formula, space group, case, method, IP [eV]
Mg2AlO4, C2/c, "(101) surface, from the bulk band edges", ML-r²SCAN, 5.87
monoclinic BaS2C2N2, "C2/c, monoclinic", "(001) slab, from the bulk band edges", ML-HSE06, 7.40
tetragonal ZnHgMg2S4, "I-42m, tetragonal", "(100) slab, from the bulk band edges", ML-r²SCAN, 6.66
Ca2AgBiSe4, P2/m, "(11-1) surface, from the bulk band edges", ML-r2SCAN+rVV10, 4.50
cubic BaSrPAu, "Fm-3m, cubic", "(331) slab, from the bulk band edges", ML-r²SCAN, 2.94
orthorhombic Ag3BiS3, "P212121, orthorhombic", "(110) slab, from the bulk band edges", ML-r²SCAN, 5.63
triclinic W2Li2S7, "P-1, triclinic", "(010) slab, from the bulk band edges", ML-HSE06, 6.27
Na3Tl3SnO8, R-3m, "(01-12) surface, from the bulk band edges", ML-r²SCAN, 5.86
trigonal Sr3BSNF2, "P3m1, trigonal", "(11-22) slab, from the bulk band edges", ML-r²SCAN, 2.98
monoclinic Si2GeSb2As3P, "C2, monoclinic", "(11-1) slab, from the bulk band edges", ML-HSE06, 4.98
monoclinic SnGa10As6Se8, "Pm, monoclinic", "(100) slab, from the bulk band edges", ML-r2SCAN+rVV10, 5.35
triclinic ordered Ga1.75Al0.25O3, "P-1, triclinic", "(10-2) slab, from the bulk band edges", ML-r²SCAN, 7.75